| crystal | symmetry | theory | result |
|---|---|---|---|
| Sr2CuAl4Ge3 | Pm | ML-DFT-r2SCAN | spectral reflectance R(λ) at 450 nm 54.9 % |
| SrPb(BO3)2 | C2/c | ML-r²SCAN shifted to the HSE06 gap | long-wavelength refractive index 1.88 |